# Surrogate-model predictions for possibly hypothetical materials

Rh₂GeAs in Pmc2₁ by ML-DFT (r2SCAN) → Debye temperature 399 K
NaCo2O4 in P21/m by ML-r2SCAN+U → longitudinal wave velocity 6.22 km s⁻¹
Ca-V-Sc compound CaVSc in P4/nmm by ML-DFT (r2SCAN) → interband contribution to ε_2 at 1.5 eV 20.9
La-Ca-Mg compound La₅CaMg₂ in I4/mmm by ML-DFT (r2SCAN) → atomic volume 35.6 Å3/atom
yttrium beryllium gallium silicide Y₃Be₃Ga₂Si in P-62m by ML-DFT (r2SCAN) → atomic volume 18.3 Å3/atom
Dy6CdSnO12 in R3 by ML-DFT (r2SCAN) → atomic volume 14.1 Å3/atom
BaCa2TeO6 in C2/c by ML-DFT (r2SCAN) → theoretical density 4.85 g/cm³
Ba₂Zn₂P₂O in I4/mmm by ML-DFT (r2SCAN) → Fröhlich polaron coupling constant for holes 1.22
NdScNbTe₂I₅ in C2/m by ML-r2SCAN+rVV10 shifted to the HSE06 gap → Abbe value 7.2
Co₃Cu₃Mo₂P₃O₂₁ in Cc by ML-hybrid DFT (HSE06) → refractive index 1.98
strontium copper rhenium selenide Sr₁₀CuRe₄Se₂₀ in I4/m by ML-r2SCAN+U → atomic volume 26.7 Å3/atom
La-Ni-Al-Ga compound La₂Ni₆AlGa in C2/m by ML-DFT (r2SCAN) → hyperbolic bandwidth 0.000 eV